Properties predicted by machine learning for materials that may not exist (not simulated directly)

LiCa2GaSe4 (space group I-42m)
functional: ML-DFT (r2SCAN)
ion-clamped dielectric constant (r²SCAN): 5.6

CaAl<sub>4</sub>In<sub>8</sub>O<sub>19</sub> (space group I2<sub>1</sub>2<sub>1</sub>2<sub>1</sub>, #24)
functional: ML-hybrid DFT (HSE06)
high-frequency relative permittivity: 3.6

NaSbP2S6 (space group P21)
functional: ML-r2SCAN and r2SCAN+rVV10
high-frequency relative permittivity: 5.7

RbBaSbS<sub>4</sub> (space group P-1, #2)
functional: ML-hybrid DFT (HSE06)
high-frequency relative permittivity: 4.1

AgPaSiO5 (space group C2/c)
functional: ML-DFT (r2SCAN)
high-frequency relative permittivity: 3.8

Gd<sub>2</sub>Ni<sub>2</sub>O<sub>5</sub> (space group P2<sub>1</sub>/c, #14)
functional: ML-hybrid DFT (HSE06)
high-frequency relative permittivity: 4.7

Cu<sub>2</sub>OF<sub>2</sub> (space group Fddd, #70)
functional: ML-r2SCAN0
high-frequency relative permittivity: 2.9

ordered Hg<sub>0.25</sub>Zn<sub>0.75</sub>Se (space group P-4m2, #115)
functional: ML-r2SCAN and r2SCAN+rVV10
high-frequency relative permittivity: 7.4